Estimates for ideal, clean interfaces

formula, functional, remark, result
Ti(0001)/CrB-structured VB(111) interface, surrogate r²SCAN+rVV10, "this method has passed no lab check, and failed one on pairs that react", work of interfacial separation per unit area 5.36 J m⁻²
AlB2-type ThNi₂(0001)/hexagonal InN(0001)A interface, surrogate r²SCAN+rVV10, this method failed a lab check: work of separation, interface separation energy 3.34 J m⁻²
cubic AuZn(110)/Td-WTe₂(001) interface, surrogate r²SCAN+rVV10, -, interface separation energy 0.57 J m⁻²
Au(001)/ilmenite-structured ZnTiO₃(101̄4) interface, surrogate r²SCAN+rVV10, this method failed a lab check: a work of adhesion's change between two substrates, work of interfacial separation per unit area 0.78 J m⁻²
Pm-3m HoTl(110) on C2/m Ni3Sn4(100), surrogate r²SCAN+rVV10, -, interface separation energy 2.68 J m⁻²
I4/mcm Ta2Si(101) on P-3m1 BaMg2Bi2(0001), surrogate r²SCAN+rVV10, this method failed a lab check: work of separation, interface separation energy 1.69 J m⁻²
Be(0001)/M′-fergusonite-structured YTaO₄(010) interface, surrogate r²SCAN+rVV10, this method failed a lab check: a work of adhesion's change between two substrates, work of interfacial separation per unit area 0.7 J m⁻²
fcc Rh(100)/δ-Ni₂Si(001) interface, surrogate r²SCAN+rVV10, -, interface separation energy 4.83 J m⁻²
orthorhombic IrGe(011)/trigonal ZrTe₂(0001) interface, surrogate r²SCAN+rVV10, -, interface separation energy 0.68 J m⁻²
cubic DyH₂(111)/hexagonal Re(0001) interface, surrogate r²SCAN+rVV10, -, interface separation energy 2.92 J m⁻²
P4/mbm Mo3B2(100) on P6/mmm Li3N(10-10), surrogate r²SCAN+rVV10, this method failed a lab check: work of separation, interface separation energy 2.82 J m⁻²
cubic YB₁₂(111)/cubic HoTl(110) interface, surrogate r²SCAN+rVV10, -, interface separation energy 3.2 J m⁻²